# Values estimated by a neural network for real and hypothetical materials

ML-r2SCAN run on triclinic RbGaUO₁₀P₂ (P1̄) (remark: without LO-TO splitting) finished: highest phonon wavenumber at q = 0 (without LO–TO splitting) = 1180 cm-1
ML-HSE06 run on orthorhombic Cd₂BAsSe₂ (Cmc2₁) finished: predicted Eg = 1.73 eV
ML-r2SCAN run on Rb2Sc9Al3O22 (P-1) (remark: without LO-TO splitting) finished: highest phonon wavenumber at q = 0 (without LO–TO splitting) = 1020 cm-1
ML-r2SCAN run on tetragonal Sn₂Fe₅B (I4/mcm) finished: enthalpy of formation = 0.16 eV/atom
ML-r2SCAN+U+rVV10 run on Al3BTe6 (Pnma) finished: incompressibility = 26.1 GPa
ML-r2SCAN run on (100)-oriented tetragonal CdBeGe₂P₄ surface (I4̄) finished: ionization potential = 5.27 eV
ML-r2SCAN+U and HSE06 run on monoclinic CrTiGdCaO₆ (Pc) finished: static dielectric constant ε0 = 26.9
ML-r2SCAN run on Mo₃₃B₅₃Zr₁₄ glass (remark: a learned potential made the glass) finished: ΔE_form = -0.28 eV/atom
an ML model of a dielectric-dependent hybrid with spin–orbit coupling run on Ba₀.₅Pb₀.₅HfO₃/Sr₀.₅Pb₀.₅Hf₀.₇₅Sn₀.₂₅O₃ heterostructure, pseudomorphic on BaHf₀.₂₅Ti₀.₇₅O₃(001) (remark: this method failed a lab check) finished: conduction band offset of Sr₀.₅Pb₀.₅Hf₀.₇₅Sn₀.₂₅O₃ with respect to Ba₀.₅Pb₀.₅HfO₃ = 0.29 eV
ML-r2SCAN+rVV10 run on (100)-oriented tetragonal BeMgGe₂Sb₄ surface (I4̄) finished: ionization potential = 4.68 eV
ML-RPBE run on (221)-oriented orthorhombic OsPd₂P₂ surface (Pnnm) finished: adsorption energy of atomic hydrogen at the GGA-RPBE level = -0.42 eV
ML-r2SCAN with HSE06's shift run on amorphous Hf0.65Zr0.35OxNy (N/(N+O) = 0.41) (remark: a learned potential made the glass; this method failed a lab check) finished: predicted Tauc gap = 3.26 eV
ML-r2SCAN run on rhombohedral Np₃ON (R3c) finished: plasma energy ħω_p (r2SCAN) = 1.53 eV
ML-HSE06 with spin–orbit coupling run on GeSn (3.125% Sn)/SiGe (87.5% Ge) heterostructure, pseudomorphic on In₀.₈₇₅Al₀.₁₂₅P(110) (remark: this method failed a lab check) finished: valence band offset of Ge₀.₉₆₈₇₅Sn₀.₀₃₁₂₅ with respect to Si₀.₁₂₅Ge₀.₈₇₅ = 0.07 eV
ML-r2SCAN run on (110)-oriented cubic Sn₃In₉Y₆N₁₆ surface (P2₁3) finished: surface energy = 0.98 J/m^2
ML-r2SCAN+rVV10 run on cubic BiRu₄Hf₃ (Im3̄m) finished: predicted Eg = 0.00 eV
ML-r2SCAN+rVV10 with HSE06 band edges run on Ga(010) coating on YAlO₃(100) finished: Schottky barrier height for electrons = 3.08 eV
ML-r2SCAN run on monoclinic NbGaPb₂O₆ (C2/m) (remark: without LO-TO splitting) finished: highest phonon wavenumber at q = 0 (without LO–TO splitting) = 793 cm-1
ML-r2SCAN run on cubic ZnFe₄W (F4̄3m) finished: ωp = 3.18 eV
ML-r2SCAN run on TiNbO3N (P21) finished: effective mass of holes = 2.15 m_0
ML-r2SCAN+rVV10 with HSE06 band edges run on 1L-PtTe₂ on a Mo(100) electrode (remark: this method failed a lab check) finished: Schottky barrier height for electrons = 1.16 eV
ML-r2SCAN run on 55ZnO-26WO₃-19SiO₂ glass (mol%) (remark: a learned potential made the glass) finished: static dielectric constant ε0 = 10.0
ML-r2SCAN+rVV10 run on Al3Si3Ag3Sb6S20 (P1) (remark: without LO-TO splitting) finished: highest phonon wavenumber at q = 0 (without LO–TO splitting) = 581 cm-1
ML-r2SCAN+rVV10 run on (001)-oriented orthorhombic TaCsN₂ surface (Pmmn) finished: surface energy = 0.31 J/m^2